## DyLu6AlO12 [P4/ncc, #130]
ML-r²SCAN results
electron effective mass: 0.5 m_e

## Lu5Si3 in contact with InAs (001)
ML-r²SCAN results
interface energy: -0.6 J/m²

## Ga4Sb3As [I-42m, #121], interstitial Cu atom
an ML model of the study of a defect (r2SCAN+rVV10, against HSE06's band edges) results
remark: further charges may be stable
defect's formation energy in mid-gap, under the growth that favours it: 1.4 eV

## Bi-doped Ru at 400 K
ML-r²SCAN results
free energy of segregation to grain boundaries: -1.1 eV

## Ge3N4 [P63/m]
ML-r²SCAN results
electron effective mass: 0.25 m_e

## β-AlxIn1−xGaO3 (x = 0.75)/β-(AlxGa1−x)2O3 (x = 0.375) heterojunction, pseudomorphic on β-In0.5Ga1.5O3(010)
an ML model of a dielectric-dependent hybrid with spin–orbit coupling results
remark: this method failed a lab check
electron barrier from the first layer into the second: 0.2 eV

## MgAu4Sc3 [I4/mmm]
ML-r²SCAN results
plasma frequency: 5.1 eV

## D03 LaMg3 (110)/cubic KTaO3 (100) stack
ML-r2SCAN+rVV10 with HSE06 band edges results
remark: this method failed a lab check
electron barrier: -0.2 eV

## (210) SnWO4 surface [Pnma, #62]
ML-r2SCAN+D4 results
ionization potential: 6.7 eV

## amorphous In54Sb28Hf9Ge9 oxide
ML-r2SCAN+rVV10 results
remark: a learned potential made the glass
Young's modulus: 107 GPa

## a-Ti0.9Mg0.1O1.9/InSb interface
ML-r2SCAN with hybrid band edges results
remark: a learned potential made the glass; this method failed a lab check
electron barrier: 1.8 eV

## anti-ThCr2Si2-type La2BiO2 (103)/cubic GaN (100) interface, coincidence cell 2
ML-r2SCAN+rVV10 results
remark: this method failed a lab check
work of separation: 2.5 J/m²

## (11-1) Nb6W2Mo surface [C2/m, #12]
ML-r²SCAN results
surface energy: 2.9 J/m2

## Sr11As4Se5 [Cc]
ML-r²SCAN results
formation energy: -1.8 eV/atom

## glassy BaO–ZnO–SiO2 (42 mol% BaO, 39 mol% ZnO, 19 mol% SiO2)
ML-r2SCAN+rVV10 results
remark: a learned potential made the glass
density: 5.1 g/cm³

## Fe3Si in contact with 4H-SiC (0001)
ML-r²SCAN results
interface energy: 2.9 J/m²

## Ag2CdSiO3S [Cm, #8]
ML-GW (G0W0 from r2SCAN) results
estimated band gap: 2.0 eV

## Ba3SrTa2O9 [P-3m1, #164]
ML-r²SCAN results
hole mass: 2.6 m_e

## Na2Sn(C2O4)2 [C2/c, #15]
ML-r²SCAN results
static dielectric constant: 8

## Mg [Fm-3m], dilute Se solute
ML-r²SCAN results
heat of solution from its element: -0.8 eV

## K in Au at 750 K
ML-r²SCAN results
free energy of segregation to grain boundaries: -0.9 eV

## Cs3Fe3P4O16 [P21/c]
ML-r2SCAN+U results
hole mass: 10 m_e

## Y3Pd2Zn9 [Immm, #71]
ML-r²SCAN results
bulk modulus: 92 GPa

## SrMoO4 [I41/a, #88], F at the O position
ML-r2SCAN with HSE06 band edges results
remark: further charges may be stable
transition level above valence band (0/-1): 5.2 eV